Estimates, from a fitted model

For each compound: ML-estimated Young's modulus [gigapascals]; ML-estimated Debye temperature [kelvins]; ML-estimated highest phonon frequency [cm⁻¹]
Ti3AgC2 is 213, 520, 672
DyFGa is 113, 300, 331
Cr$_{0.2}$Ta$_{0.8}$Sn$_2$ is 131, 240, 228
Ti$_3$Nb$_2$Li$_3$N$_2$ is 186, 470, 683
Al3In7As10 is 80, 270, 351
Tm$_3$Zr$_2$Co$_9$C$_{11}$ is 260, 480, 957
Hf$_{0.4}$Nb$_{0.6}$B$_2$ is 541, 760, 827
SrCoGe is 68, 250, 256
H$_4$C$_{0.95}$Ti$_{0.05}$P$_2$O is 14.1, 250, 2801
Ti$_{0.9}$Hf$_{0.1}$C is 447, 840, 681
Hf$_{0.75}$Ti$_{0.25}$ is 127, 240, 159
Mn2AgB2 (Cmmm) is 212, 470, 755
Zr$_4$Co$_4$Si$_7$ (I4/mmm) is 276, 550, 452
Ti$_{0.94}$V$_{0.06}$Ge$_2$ is 212, 450, 311
Ti$_{0.98}$In$_{0.02}$ (P6$_3$/mmc) is 118, 400, 226
NiZnHf (F$\bar{4}$3m) is 145, 290, 249
RbVS0.7O2.3 is 31.7, 240, 939
ZrTe$_{0.047}$C$_{0.893}$ is 358, 640, 596
Mn$_2$O$_{6.4}$S$_{0.6}$ is 91, 450, 1097
Fe$_{3.7}$Ge$_{0.3}$N$_{0.86}$ (I4/mcm) is 176, 370, 586
InC0.1403N0.7948 is 143, 360, 775
ZnFe$_2$ is 156, 390, 281
YI$_6$Sn$_{5.43}$Ge$_{0.57}$ is 27.9, 150, 178
Dy0.9Er0.1 is 61, 180, 135
phosphorus monoxide (PO) is 27.3, 300, 1018
Hf$_{0.86}$Sr$_{0.14}$Fe$_2$ is 178, 360, 326
K$_8$Tb$_2$S$_7$ is 32.1, 230, 267
P$_{0.5}$V$_{0.5}$GaS$_2$ (I$\bar{4}$2d) is 76, 310, 468
Tb$_{0.9}$Ca$_{4.1}$Ge$_4$ is 86, 320, 249
Nb3Sc3TaCoO16 is 203, 520, 862
BiH$_2$ is 23.9, 150, 1928
NaCa$_4$As$_3$O$_{12}$ (I$\bar{4}$2d) is 95, 450, 916